At the ML-r²SCAN shifted to the HSE06 gap level, Ba2AcLaF12 (P-1) shows an optical absorption coefficient for vertical transitions at a wavelength of 589 nm of 0.0 per μm.
According to ML-r²SCAN shifted to the HSE06 gap + SOC, ZnTl2Te4 (P-42m, #111) has an optical absorption coefficient for vertical transitions at a wavelength of 589 nm of 28.7 per μm.
At the ML-r²SCAN shifted to the HSE06 gap level, Na3GaAs2 (Ibam) shows an optical absorption coefficient for vertical transitions at a wavelength of 589 nm of 8.2 per μm.
At the ML-r²SCAN shifted to the HSE06 gap level, SmCuW2O8 (P-1, #2) shows an optical absorption coefficient for vertical transitions at a wavelength of 589 nm of 0.0 per μm.